Calculated results with some random noise added

ferroelectric orthorhombic hafnium(IV) oxide, interstitial H neighboring an O interstitial (H_i–O_i)
functional: approximate HSE06
binding energy E_b (energy cost of separating the pair) for H_i⁻¹ + O_i⁻² ⇌ (H_i–O_i)⁻³: 0.14 eV